Formula; Symmetry; Functional; Estimated band gap [eV]
Mo₂NaO₄; P1̄, no. 2; ML-r²SCAN; 0.24
AgBr₆Cs₂Sb; Fm3̄m, no. 225; ML-r2SCAN+rVV10; 1.04
Fe₂₁Ga₂Sb₆; Fm3̄m, no. 225; ML-revTPSS; 0.00
SrNiAlSi2; P4/nmm; ML-r²SCAN; 0.00
Ca₃HSi₈; R3̄m, no. 166; ML-r²SCAN; 0.00
Sb₅Sr₄; C2/m, no. 12; ML-r²SCAN; 0.00
La4Ag3Cu2; Fmmm; ML-r²SCAN; 0.00
Co₂MgSn; Fm3̄m, no. 225; ML-r²SCAN; 0.00